Calculated results with some random noise added

According to approximate HSE06, the Ta-O pair (Ta_Hf–O_i) in monoclinic HZO (space group Pc, no. 7) (an ordered alloy) (remark: the host may rearrange around Ta_Hf–O_i(-4); some electrons of Ta_Hf–O_i(-4) may be the host's own; the host may rearrange around Ta_Hf–O_i(-7); Ta_Hf–O_i(-7) may not be converged; some electrons of Ta_Hf–O_i(-7) may be the host's own) has a charge-state transition level (4-/7-) under the CBM of -0.27 eV.
According to approximate HSE06, the B-O pair (BN–ON) in h-boron nitride (space group P6_3/mmc, no. 194) has a charge-state transition level (0/-) under the CBM of 1.93 eV.